These calculated values have been blurred a little, so none is exact.

The short answer is that the approximate r2SCAN+rVV10 with HSE06 band edges conduction band offset E_c(WS₂) − E_c(MoSeS) for a vertical WS₂/MoSeS heterostructure of monolayers is about 0.86 eV.
The predicted binding energy of the complex (neutral defects, isolated defects minus complex) for a substitutional Mo impurity at the In site neighboring a substitutional Ge impurity at the In site (MoIn–GeIn) in c-In₂O₃, using approximate HSE06, is -0.72 eV.
In the case of cubic spinel ZnAl₂S₄(110)/cubic HfO₂(110), the valence band offset E_v(ZnAl₂S₄) − E_v(HfO₂) from approximate r2SCAN+rVV10 with HSE06 band edges is about 1.47 eV.
For a system consisting of carbon occupying Ge or Si lattice sites at the interface of germanium on (110)-oriented silicon (0.8×10¹⁴ per cm²), the approximate r2SCAN interface segregation energy E_seg with respect to bulk Ge is about -0.29 eV.
Here the binding energy of the complex ((Al_Si–Ga_Si)²⁻ formed from Al_Si⁻ + Ga_Si⁻, isolated defects minus complex) for a substitutional Ga impurity at the Si site neighboring a substitutional Al impurity at the Si site (GaSi–AlSi) in low quartz (SiO₂) is given by approximate HSE06 as about -1.13 eV.
Based on approximate r2SCAN, the E_rel (lowest found at r = 2.52 Å, q = -1, zero at the nearest pair) for a substitutional Sn dopant neighboring a substitutional B dopant (SnC–BC) in diamond (C) is estimated at -1.3 eV.
Checked the approximate r2SCAN with HSE06 band edges p-SBH for 3C-SiC(001) with a Ta₂Se overlayer (remark: this method failed its lab check) and got about 2.88 eV.
The trap level E_t − E_v (0/+) for a substitutional O impurity at the N site neighboring a substitutional Mg impurity at the Si site (ON–MgSi) in β-Si₃N₄ (P6₃/m), according to approximate PBE0, is 0.7 eV.
The approximate r2SCAN functional places the GB segregation energy at the energetically preferred site for Si in Pd at 400 K at about -1.52 eV.
System: CdS(0001) with a Mo overlayer (remark: this method failed a lab check: a barrier's change between two contacts on one III–V crystal; this method failed a lab check: a barrier's change between two nitrides or other such compounds on Si or Ge); functional: approximate r2SCAN with HSE06 band edges; n-SBH: about 0.2 eV.
Going by approximate r2SCAN (VASP, relaxed, force limit: 0.01), the energy of segregation from the bulk for the amorphous Ti₀.₅₀(Si,Ge)0.50 contact to Si₀.₅Ge₀.₅ with B replacing Ge in the film (wide sample 9, site 5, neighbouring atoms 2 Ti, 2 Ge and 2 Si) should be about -0.1 eV.
Q: What is the approximate HSE06 3D migration barrier for W diffusing interstitially in 3C-SiC (F4̄3m, +1 charge state, unpaired electrons: 1)? A: about 1.47 eV.
Using approximate HSE06, we find that the binding energy of the complex (neutral defects, isolated defects minus complex) for Zn on Si's site next to interstitial Ni in diamond cubic Si (Fd-3m) is 1.2 eV.
Modelling Mg on Hf's site next to W on Hf's site in monoclinic HfO2 (P21/c) (remark: the host may rearrange around Mg_Hf–W_Hf(+2)) with approximate HSE06, one finds that the trap depth E_c − E_t (0/2+) is 5.02 eV.
With exchange and correlation described by approximate HSE06, the binding energy of the complex (neutral defects, isolated defects minus complex) for H in an interstitial position neighboring a substitutional Sn impurity at the Ga site (Hᵢ–Sn_Ga) in beta-Ga₂O₃ is about -0.58 eV.
